Estimated by a model fitted to DFT

compound	space group	system	functional	pair binding energy (energy cost of separating the pair) for neutral pair from neutral constituents [eV]
2H-tungsten disulphide	P63/mmc, no. 194	As atom occupying a S lattice site complexed with a Si atom occupying a W lattice site	ML-HSE	0.45